Output of a DFT surrogate:

amorphous Sb13Te81Ag6 by ML-r2SCAN+rVV10 (remark: a learned potential made the glass) -> formation energy 0.1 eV/atom
Ra2SiS4 (P21/m), (100) surface, from the bulk band edges by ML-HSE06 -> ionization energy 5.3 eV
NaZn(SiO3)(OH) (Pc, no. 7) by ML-r²SCAN -> static dielectric constant 6.4
RbNaCuF6 (Ima2, no. 46) by ML-r2SCAN+rVV10 -> bulk modulus 38 GPa
MnRh4Al5 (P4/mmm, no. 123), neutral V_Mn, manganese-rich environment by ML-r²SCAN -> formation energy 0.7 eV
amorphous Sb17Si83 by ML-r²SCAN (remark: a learned potential made the glass) -> static dielectric constant 17
amorphous Si0.7Al0.3O1.3N0.367 by ML-r2SCAN+rVV10 (remark: a learned potential made the glass) -> density 2.7 g/cm³
V4Zn3Ga3Fe3Cu (I4/m) by ML-r²SCAN -> formation energy -0.1 eV/atom
cubic YNiBi(110)/cubic LaAlO3(110) heterointerface by ML-r2SCAN+rVV10 with HSE06 band edges -> valence offset (film less substrate) 4.1 eV
Dy3CuSnS7(11-20) surface (P63, no. 173), from the bulk band edges by ML-HSE06 (remark: 4f levels left out) -> ionization energy 5.2 eV
Zn2MnIr3Ge4 (P-3m1, no. 164), neutral V_Ge, germanium-rich environment by ML-r²SCAN -> formation energy 1.0 eV
antifluorite Mg2Si(111)/tetragonal HfO2(101) heterointerface by ML-r2SCAN+rVV10 with HSE06 band edges -> valence offset (film less substrate) 4.8 eV